Crystal, Space group, System, Method, Remark, IP [eV]
Al2MoO6, Pbcn, (010) surface, ML-DFT-r2SCAN, -, 7.56
trigonal LiIrS₂ (112̄1) surface, P3̄, -, ML-DFT-r2SCAN, -, 4.76
Rb6UMo4O18, C2/c, (001) surface, ML-DFT-r2SCAN, -, 6.34
rhombohedral Bi₂Se₂S (0001) surface, R3̄m, -, ML-r2SCAN+rVV10, -, 6.05
monoclinic MgGa₂Al₂O₇ (121) surface, P2₁/m, -, ML-DFT-r2SCAN, -, 6.76
Cd3In3Ga2P3Se5, P63/mmc, (10-10) surface, ML-DFT-r2SCAN, -, 5.17
orthorhombic NaGe₂N₃ (110) surface, Cmc2₁, -, ML-r2SCAN+rVV10, -, 4.95
K2NiF4, Cmce, (100) surface, ML-DFT-r2SCAN, -, 4.82
trigonal K₃PaNb₂O₉ (0001) surface, P3̄m1, -, ML-DFT-r2SCAN, -, 4.91
orthorhombic CsNdZnS₃ (010) surface, Cmcm, -, ML-r2SCAN+rVV10, 4f levels left out, 3.56
orthorhombic SrMnO₂Br (001) surface, Cmcm, -, ML-r2SCAN+U+rVV10, -, 5.56
AmInAl2O6, Pmc21, (011) surface, ML-DFT-r2SCAN, -, 4.71
tetragonal ordered In₀.₅Ga₀.₅P (112) surface, P4̄m2, -, ML-r2SCAN+rVV10, -, 5.47
Zn2InAsN4, Pmn21, (110) surface, ML-DFT-r2SCAN, -, 5.40
ZrSiO4, P2/c, (011) surface, ML-r2SCAN+rVV10, -, 7.09
rhombohedral CsTe₂O₆ (101̄4) surface, R3̄m, -, ML-DFT-r2SCAN, -, 5.70